# Estimates from a network trained on simulations

Task: estimate the ML-HSE06 result for La2Mg2ScIn7O16 (space group R3m).
Answer: predicted energy band gap 1.25 eV

Q: What does ML-r2SCAN give for platinum in gold at 650 K?
A: The Gibbs free energy of grain boundary segregation is -0.06 eV.

Task: estimate the ML-r²SCAN+rVV10 with HSE06 band edges result for hexagonal MoN(10-10) on tetragonal YPO4(110) (remark: this method failed a lab check).
Answer: Schottky barrier Φn 2.93 eV

Q: What does ML-r²SCAN+rVV10 give for Y6In2SbTe3 (space group Pmmn)?
A: The shear modulus is 34.5 GPa.

Q: What does ML-r²SCAN+rVV10 give for NiGa2Te2Se2 (space group Cccm)?
A: The me* is 0.94 m₀.

Task: estimate the ML-r²SCAN+rVV10 result for the (010) surface of BaSrNiP2 (space group Cmc21).
Answer: ionization potential (IP) 1.99 eV

Task: estimate the ML-r2SCAN result for La2PdIn3 (space group Pmm2).
Answer: electrical resistivity at 300 K 70 uOhm cm

Q: What does ML-r²SCAN+rVV10 give for the Al_Ga + Ga_Al antisite pair in tetragonal Ga3AlSb4 (space group I-42m, tetragonal) (charge: 0)?
A: The formation energy of a close antisite pair is 0.01 eV.

Q: What does ML-r2SCAN give for monoclinic Ti6InAl (space group P2/m, monoclinic)?
A: The E_form is -0.22 eV/atom.

Q: What does ML-HSE06 + SOC give for the interface of AlP with In0.1875Al0.75Ga0.0625P, (001) orientation, at the in-plane lattice constant of GaAs (remark: this method failed a lab check)?
A: The conduction-band offset (In0.1875Al0.75Ga0.0625P minus AlP) is 0.19 eV.

Task: estimate the ML-r2SCAN result for tetragonal Hf5Au4Al (space group P42/mmc, tetragonal).
Answer: K0 145 GPa

Task: estimate the ML-r²SCAN+U result for a (013)-oriented orthorhombic TiV2O4 surface (space group Imma, orthorhombic).
Answer: ionization potential (IP) 3.50 eV

Task: estimate the ML-HSE06 result for orthorhombic Mg4NCl3 (space group Cmmm, orthorhombic).
Answer: predicted energy band gap 0.74 eV

Task: estimate the ML-r2SCAN result for monoclinic Bi2In4S9 (space group P21/m, monoclinic).
Answer: high-frequency dielectric constant 8.0

Q: What does ML-r²SCAN and r²SCAN+rVV10 give for monoclinic SnHPO4 (space group P21/c, monoclinic)?
A: The static relative permittivity is 18.0.

Task: estimate the ML-r²SCAN with HSE06 band edges result for the VNi2Ga/CdSe(0001) metal-semiconductor junction (remark: this method failed a lab check).
Answer: Schottky barrier Φn -0.39 eV

Task: estimate the ML-r2SCAN result for monoclinic La8SiAg2 (space group C2/m, monoclinic).
Answer: predicted energy band gap 0.00 eV

Q: What does ML-r²SCAN+rVV10 with HSE06 band edges give for cubic Sr3SnO(100) on cubic ZnS(110) (remark: this method failed a lab check)?
A: The Schottky barrier Φn is 0.95 eV.

Q: What does ML-r2SCAN give for the interface between TaNb and Al2O3 (remark: a learned potential made the glass)?
A: The unrelaxed W_sep is 2.99 J m⁻².

Q: What does ML-r²SCAN+rVV10 with HSE06 band edges give for monoclinic B4C(010) deposited on rhombohedral RbTmO2(0001) (remark: 4f levels left out)?
A: The valence-band offset (B4C minus RbTmO2) is -1.57 eV.

Task: estimate the ML-PBEsol result for the (11-20) surface of Ca2Co12P7 (space group P-6).
Answer: surface energy γ 2.06 J m⁻²

Task: estimate the ML-r2SCAN result for amorphous silicon aluminum yttrium oxynitride (Al/(Si+Al+Y) = 0.4, Y/(Si+Al+Y) = 0.14, N/(N+O) = 0.42) (remark: a learned potential made the glass).
Answer: total dielectric constant (electronic + ionic) 9.7

Q: What does ML-r²SCAN+rVV10 give for HgZnTe2 (space group P-4m2) (at 300 K)?
A: The phonon thermal conductivity of the isotopically pure crystal is 1.44 W/m·K.

Task: estimate the ML-r²SCAN+rVV10 with HSE06 band edges result for Fm-3m DyH2(110) on P63/mmc Al5C3N(0001) (remark: this method failed a lab check; 4f levels left out).
Answer: Schottky barrier Φn 0.23 eV